Estimates, from a fitted model

# ML-estimated static dielectric constant; ML-estimated fusion temperature [K]; ML-estimated Debye temperature θ_D [K]; ML-estimated band gap energy [electronvolts]; ML-estimated bulk modulus K [GPa]
HMoNaO4: 6.0 814 350 4.30 40
LaNbO6Sr2: 32.7 2433 399 3.99 130
Ag2Ba2PbS2Se2: 23.3 1285 194 1.52 43
ScBi7O12: 43.9 1257 254 3.03 68
AlNbO6Ti: 25.6 1878 705 3.45 190
Ca9Tb2O12: 13.4 2570 532 5.77 110
Sr4PrB3O10: 11.1 1801 401 5.67 80
LaPS4: 10.8 1345 269 3.56 44
EuNbTiSnO7: 59 1637 429 1.94 140
BiBrF6: 9.6 445 168 3.46 18
BaTa4O11: 46.0 1933 304 4.13 170
GeNd2O4: 18.2 1780 344 3.43 100
tetragonal RuS4Ta (space group #109): 23.0 1503 290 0.63 80
BiTa0.5Nb0.5Cu0.007V0.006O4.022: 74 1517 327 2.90 100
BaGe3O9Te: 10.2 1357 333 4.19 61
O3SbV: 24.3 1521 394 1.09 100
Ba1.92Tb0.0024Sm0.0376Ce0.04NiGe2O7: 9.2 1874 363 3.97 90
Cu0.19Zn0.81SeO3: 9.0 960 312 3.07 46
cubic Co5Gd3O12 (space group #230): 12.8 1988 493 1.89 180
Cd2MgO7Ti2: 24.8 1608 465 3.67 160
BeAlSi0.94C0.06O5H: 6.4 1524 841 8.18 140
CaZnS3Co: 12.0 1402 305 1.78 56
CoTeMnO6: 13.3 1361 513 1.50 160
NdO6TaZr: 31.9 2364 443 4.27 150
BaNb2S11V2: 17.3 1336 268 0.66 39
LuO7RbTa2: 33.3 1974 331 4.08 90
LaAl0.85Ga0.15O3: 25.1 2131 538 5.54 180
GdLaO3: 28.3 2516 384 5.60 130
I2O7: 7.6 465 275 3.11 28
Al8Ca2MgO15: 8.5 2040 616 6.82 120
Sr0.5Ba1.5TbNbCe0.018O6.036: 38.7 2427 414 3.76 140
YBe4B3O10: 7.7 1592 756 7.15 140